Machine-learning estimates, not calculations

{"compound": "P4/nmm PrOI(001) on P4/mmm Ca3BN3(110)", "method": "ML-estimated r2SCAN+rVV10", "work of interfacial separation [J m⁻²]": 0.29}
{"compound": "I4mm BaSrTi2O6 (110) [perovskite (100)] covered by P-3m1 SrMg2Bi2 (0001)", "method": "ML-estimated r2SCAN+rVV10", "work of interfacial separation [J m⁻²]": 1.39}
{"compound": "I4/mmm Y2BiO2(103) on R-3m CuAlO2(01-12)", "method": "ML-estimated r2SCAN+rVV10", "remark": "this method failed a lab check: work of separation", "work of interfacial separation [J m⁻²]": 1.02}
{"compound": "Pnma GeSe (100) covered by F-43m GaP (111)A", "method": "ML-estimated r2SCAN+rVV10", "work of interfacial separation [J m⁻²]": 0.72}
{"compound": "I41/amd BaCu2O2 (001) covered by Pm-3m ScAl3 (100)", "method": "ML-estimated r2SCAN+rVV10", "remark": "this method failed a lab check: work of separation", "work of interfacial separation [J m⁻²]": 2.26}
{"compound": "P-3m1 Sb2Te(0001) on Fd-3m Si(110)", "method": "ML-estimated r2SCAN+rVV10", "remark": "this method failed a lab check: work of separation", "work of interfacial separation [J m⁻²]": 0.98}
{"compound": "Cmc21 BaZnF4 (010) covered by Cmce CoGe2 (110)", "method": "ML-estimated r2SCAN+rVV10", "remark": "this method failed a lab check: work of separation", "work of interfacial separation [J m⁻²]": 0.55}
{"compound": "I-42m Cu2ZnGeSe4 (103) covered by P63/mmc Ti2AlC (0001)", "method": "ML-estimated r2SCAN+rVV10", "remark": "this method failed a lab check: work of separation", "work of interfacial separation [J m⁻²]": 3.36}
{"compound": "Fm-3m PbF2 (110) covered by P42/mnm MgF2 (110)", "method": "ML-estimated r2SCAN+rVV10", "work of interfacial separation [J m⁻²]": 0.52}
{"compound": "I4/mcm Ta2Ni(110) on Fm-3m NdSe(100)", "method": "ML-estimated r2SCAN+rVV10", "work of interfacial separation [J m⁻²]": 2.65}
{"compound": "Cmcm CrB (010) covered by Fm-3m VN (100)", "method": "ML-estimated r2SCAN+rVV10", "work of interfacial separation [J m⁻²]": 5.58}
{"compound": "Fd-3m MgAl2O4 (100) covered by Pm-3m TbHg (100)", "method": "ML-estimated r2SCAN+rVV10", "remark": "this method failed a lab check: work of separation", "work of interfacial separation [J m⁻²]": 2.83}
{"compound": "Fm-3m YP (100) covered by I4/mmm Pt2Si (101)", "method": "ML-estimated r2SCAN+rVV10", "work of interfacial separation [J m⁻²]": 1.91}
{"compound": "Fm-3m KBr (100) covered by Fm-3m Rb2TeCl6 (100)", "method": "ML-estimated r2SCAN+rVV10", "work of interfacial separation [J m⁻²]": 0.18}
{"compound": "R-3m KLuS2 (10-14) covered by P63/mmc Ho (0001)", "method": "ML-estimated r2SCAN+rVV10", "remark": "this method failed a lab check: work of separation", "work of interfacial separation [J m⁻²]": 1.01}
{"compound": "I4/mmm Cs2HgO2 (001) covered by Fm-3m YSb (100)", "method": "ML-estimated r2SCAN+rVV10", "remark": "this method failed a lab check: work of separation", "work of interfacial separation [J m⁻²]": 0.29}
{"compound": "Fm-3m HfC(100) on P4/mbm Nb3Si2(100)", "method": "ML-estimated r2SCAN+rVV10", "work of interfacial separation [J m⁻²]": 2.69}
{"compound": "Pm-3m SrTiO3 (110) covered by Pm-3n V3Sb (110)", "method": "ML-estimated r2SCAN+rVV10", "remark": "this method failed a lab check: work of separation", "work of interfacial separation [J m⁻²]": 2.64}
{"compound": "Fm-3m Cu (100) covered by P4/nmm Ta2Se (001)", "method": "ML-estimated r2SCAN+rVV10", "work of interfacial separation [J m⁻²]": 1.09}
{"compound": "Ir (111)/PtSi (210) interface", "method": "ML-estimated r2SCAN+rVV10", "remark": "this method has passed no lab check, and failed one on pairs that react", "work of separation (WoS) [J m⁻²]": 3.61}
{"compound": "Cd (0001)/TiN (001) interface", "method": "ML-estimated r2SCAN+rVV10", "remark": "this method has passed no lab check, and failed one on pairs that react", "work of separation (WoS) [J m⁻²]": 0.94}
{"compound": "Fm-3m SrF2 (111) covered by Cmcm LaRh (010)", "method": "ML-estimated r2SCAN+rVV10", "remark": "this method failed a lab check: work of separation", "work of interfacial separation [J m⁻²]": 0.49}
{"compound": "Pm-3n Nb3Au(100) on Pm-3m TbMg(100)", "method": "ML-estimated r2SCAN+rVV10", "work of interfacial separation [J m⁻²]": 3.36}
{"compound": "Pnma GaO2H(100) on P42/mnm MgSb2O6(001)", "method": "ML-estimated r2SCAN+rVV10", "work of interfacial separation [J m⁻²]": 0.97}